{"compound": "Co2TiIr", "space_group": "P-1, #2", "method": "ML-r2SCAN", "resistivity times mean free path [×10⁻¹⁶ Ω m²]": 14.4}
{"compound": "Y3O4", "space_group": "Fd-3m, #227", "method": "ML-r2SCAN", "resistivity times mean free path [×10⁻¹⁶ Ω m²]": 30.7}
{"compound": "ScPt3", "space_group": "P6_3cm, #185", "method": "ML-r2SCAN", "resistivity times mean free path [×10⁻¹⁶ Ω m²]": 13.7}
{"compound": "Mg2Rh4ZnMo", "space_group": "P42/mnm", "method": "ML-r2SCAN", "resistivity times mean free path [×10⁻¹⁶ Ω m²]": 23.4}
{"compound": "GdHf2Pd9", "space_group": "P4/mmm, #123", "method": "ML-r2SCAN", "resistivity times mean free path [×10⁻¹⁶ Ω m²]": 35.2}
{"compound": "La3U3O11", "space_group": "Pn-3, #201", "method": "ML-r2SCAN", "resistivity times mean free path [×10⁻¹⁶ Ω m²]": 269}
{"compound": "SrRh2SnGe", "space_group": "P4/nmm, #129", "method": "ML-r2SCAN", "resistivity times mean free path [×10⁻¹⁶ Ω m²]": 16.6}
{"compound": "Hf3TiPt2C2", "space_group": "P-3m1", "method": "ML-r2SCAN", "resistivity times mean free path [×10⁻¹⁶ Ω m²]": 13.7}